Crystal & Method & Unrelaxed interfacial cleavage energy [J m-2] \\
\hline
monolayer SnO on Mg(0001) & ML-r2SCAN+rVV10 & 0.30 \\
WS2 monolayer on a TiSe2 electrode & ML-r2SCAN+rVV10 & 0.28 \\
arsenene monolayer on a Cu(111) electrode & ML-r2SCAN+rVV10 & 1.22 \\
SnSe monolayer on a TaC(100) electrode & ML-r2SCAN+rVV10 & 0.85 \\